Q: What does ML-r2SCAN+rVV10 with HSE06 band edges give for MoSe$_2$ monolayer in contact with Nb$_2$CS$_2$ (remark: this method failed a lab check)?
A: The electron barrier is 1.64 eV.

Q: What does ML-r2SCAN+rVV10 with HSE06 band edges give for MoSe$_2$ monolayer in contact with Pd (111) (remark: this method failed a lab check)?
A: The electron barrier is 1.01 eV.

Task: estimate the ML-r2SCAN+rVV10 with HSE06 band edges result for SnSe$_2$ monolayer in contact with ZrSiSe (remark: this method failed a lab check).
Answer: electron barrier 0.21 eV

Task: estimate the ML-r2SCAN+rVV10 with HSE06 band edges result for arsenene monolayer in contact with Ti (0001) (remark: this method failed a lab check).
Answer: electron barrier 1.14 eV

Task: estimate the ML-r2SCAN+rVV10 with HSE06 band edges result for monolayer ZrS3 on Cu(100) (remark: this method failed a lab check).
Answer: electron barrier 0.25 eV

Task: estimate the ML-r2SCAN+rVV10 with HSE06 band edges result for SnSe monolayer in contact with TaC (100) (remark: this method failed a lab check).
Answer: electron barrier 0.36 eV

Q: What does ML-r2SCAN+rVV10 with HSE06 band edges give for PtS$_2$ monolayer in contact with ZrTe$_2$ (remark: this method failed a lab check)?
A: The electron barrier is 0.79 eV.

Q: What does ML-r2SCAN+rVV10 with HSE06 band edges give for HfS$_2$ monolayer in contact with Al (111) (remark: this method failed a lab check)?
A: The electron barrier is 0.28 eV.

Q: What does ML-r2SCAN+rVV10 with HSE06 band edges give for monolayer GaTe on HfSiS (remark: this method failed a lab check)?
A: The electron barrier is 1.14 eV.

Task: estimate the ML-r2SCAN+rVV10 with HSE06 band edges result for monolayer BiOI on RuAl(110) (remark: this method failed a lab check).
Answer: electron barrier -0.47 eV

Q: What does ML-r2SCAN+rVV10 with HSE06 band edges give for ZrS$_3$ monolayer in contact with Fe (110) (remark: this method failed a lab check)?
A: The electron barrier is 0.09 eV.

Q: What does ML-r2SCAN+rVV10 with HSE06 band edges give for monolayer α-In2Se3 (octahedral In down) on Ru(10-10) (remark: this method failed a lab check)?
A: The electron barrier is -0.04 eV.